# Learned estimates of DFT results for materials that may not exist (not first-principles results)

compound & method & remark & work of separation [J/m²] \\
\hline
bilayer HgBr2 (group 166) & ML-r2SCAN+rVV10 & this method failed a lab check & 0.234 \\
bilayer CrBr2 & ML-r2SCAN+rVV10 & this method failed a lab check & 0.207 \\
bilayer Zr2PV2 & ML-r2SCAN+rVV10 & this method failed a lab check & 0.410 \\
bilayer WSe2 & ML-r2SCAN+rVV10 & this method failed a lab check & 0.350 \\